ML-DFT-r2SCAN gives BeInAlTe₄ (I4̄) a static dielectric constant of 10.
ML-r²SCAN+U and HSE06 gives CaMnAl₂O₆ (P2₁/c) a static dielectric constant of 13.
ML-r²SCAN+rVV10 and PBEsol+U gives MnSbHS₂I₄Cl (P1̄) a static dielectric constant of 15.
ML-r²SCAN and r²SCAN+rVV10 predicts that Pd₃P₄S₂ (Pmna) has a static dielectric constant of 13.
ML-r²SCAN+U, with HSE06's ε∞ gives Cs₂Si₅Te₁₃ (I4mm) a static dielectric constant of 8.
ML-DFT-r2SCAN predicts that Ra₇Ba₂₅O₃₂ (R3̄m) has a static dielectric constant of 47.
ML-r²SCAN and r²SCAN+rVV10 predicts that Ag₂Cr₃NbS₈ (C2) has a static dielectric constant of 19.
ML-DFT-r2SCAN gives NiRh₂SnO₆ (R3) a static dielectric constant of 13.